A fitted model's guesses for possibly hypothetical materials

Within ML-hybrid DFT (HSE06), C15H15IN2O4 in Cm is found to have an estimated band gap of 3.51 eV.
In2Co5Sb3Te6 in F222 was studied in ML-hybrid DFT (HSE06), where its estimated band gap equals 0.26 eV.
Sr2Li2Zr6RuO5 in R-3m was studied in ML-hybrid DFT (HSE06), where its estimated band gap equals 0.00 eV.
Within ML-hybrid DFT (HSE06), rhombohedral AsMnTe2 in #166 is found to have an estimated band gap of 0.00 eV.